Estimated by a model fitted to DFT

Cd (0001) in contact with TiSi2 (010) (C54 structure) was studied in ML-predicted r2SCAN+rVV10 (remark: this method has passed no lab check, and failed one on pairs that react), where its work of separation equals 1.4 J/m².
TaIr3 (100)/TaAs2 (20-1) was studied in ML-predicted r2SCAN+rVV10, where its work of separation equals 3.67 J/m².